These calculated values have been blurred a little, so none is exact

1. m-hafnia, N-for-O substitution neighboring a Sc-for-Hf substitution: approximate HSE06 binding energy E_b (neutral defects, positive if bound) 1.6 eV
2. m-zirconium dioxide, Cl-for-O substitution neighboring a Sr-for-Zr substitution: approximate HSE06 binding energy E_b ((Cl_O-Sr_Zr)^- from Cl_O^+ + Sr_Zr^2-, positive if bound) 0.68 eV
3. 4H-silicon carbide, Mg-for-Si substitution neighboring a C interstitial: approximate HSE06 (remark: Mg_Si–C_i can rearrange into a lower defect) binding energy E_b ((Mg_Si-C_i)^2- from Mg_Si^2- + C_i^0, positive if bound) 1.22 eV